Surrogate-model predictions

{"formula": "zinc-blende CdTe", "sg": "F-43m", "case": "(In_Cd–Ge_Cd) defect complex", "xc": "ML-estimated HSE06", "binding energy (positive if they attract) (Ge_Cd(0) + In_Cd(+1) → Ge_Cd–In_Cd(+1)) [eV]": 0.16}
{"formula": "anatase TiO2", "sg": "I41/amd", "case": "(P_O–B_Ti) defect complex", "xc": "estimated HSE06", "remark": "shallow levels aren't counted", "transition level above valence band (+2/-2) [eV]": 2.98}
{"formula": "alpha-SnO", "case": "(W_Sn–Sb_Sn) defect complex", "xc": "ML-estimated HSE06", "binding energy (positive if they attract) (between neutral defects) [eV]": 0.03}
{"formula": "bixbyite In2O3", "sg": "Ia-3", "case": "Be on In's site next to Si on O's site", "xc": "estimated HSE06", "binding energy (positive if they attract) (between neutral defects) [eV]": 3.16}
{"formula": "zinc-blende BN", "case": "(W_B–Si_B) defect complex", "xc": "ML-estimated HSE06", "remark": "shallow levels aren't counted", "transition level below conduction band (-1/-2) [eV]": 0.08}
{"formula": "BAs", "sg": "F-43m", "case": "Nb migration by the interstitial mechanism, zinc-blende, charge -1", "xc": "ML-estimated r²SCAN", "migration barrier [eV]": 2.51}
{"formula": "4H-SiC", "sg": "P63mc", "case": "O on C's site next to interstitial Fe", "xc": "estimated HSE06", "binding energy (positive if they attract) (O_C(+1) + Fe_i(+1) → O_C–Fe_i(+2)) [eV]": 0.64}
{"formula": "Cu", "sg": "Fm-3m", "case": "Cu-vacancy-assisted migration of Cu-site P, fcc", "xc": "ML-estimated r²SCAN", "migration barrier [eV]": 0.89}
{"formula": "InGaZnO4", "sg": "P2/m", "case": "(W_In–Na_Ga) defect complex, modeled as an ordered alloy", "xc": "estimated HSE06", "binding energy (positive if they attract) (Fermi level at mid-gap) [eV]": 2.04}
{"formula": "alpha-quartz GeO2", "case": "(N_i–In_Ge) defect complex", "xc": "estimated HSE06", "binding energy (positive if they attract) (Fermi level at mid-gap) [eV]": 1.27}
{"formula": "HfO2", "sg": "Pca21", "case": "N diffusing interstitially, polar orthorhombic, -1 charge state", "xc": "ML-r²SCAN", "migration barrier [eV]": 0.86}
{"formula": "cubic Sc2O3", "case": "(Y_Sc–Lu_Sc) defect complex", "xc": "ML-estimated HSE06", "binding energy (positive if they attract) (Lu_Sc(0) + Y_Sc(0) → Lu_Sc–Y_Sc(0)) [eV]": 0.02}
{"formula": "tungstenite (WS2)", "sg": "P63/mmc", "case": "(N_S–Mg_W) defect complex", "xc": "surrogate HSE06", "binding energy (positive if they attract) (Mg_W(0) + N_S(-1) → Mg_W–N_S(-1)) [eV]": 0.58}
{"formula": "Y3Al5O12", "sg": "Ia-3d", "case": "N diffusing interstitially, garnet, -3 charge state", "xc": "ML-HSE06", "migration barrier [eV]": 1.47}
{"formula": "beta-Si3N4", "sg": "P63/m", "case": "C on N's site next to Na on Si's site", "xc": "estimated HSE06", "remark": "shallow levels aren't counted", "transition level below conduction band (-3/-4) [eV]": 1.45}
{"formula": "diamond-cubic Ge", "sg": "Fd-3m", "case": "(Te_Ge–N_Ge) defect complex", "xc": "ML-HSE06", "binding energy (positive if they attract) (Fermi level at mid-gap) [eV]": 1.76}